Surrogate-model predictions for known or invented materials (not calculations).

Calculations on GeOTe in C2 with ML-DFT (r2SCAN) yield a r2SCAN gap without the coupling of 0.9 eV.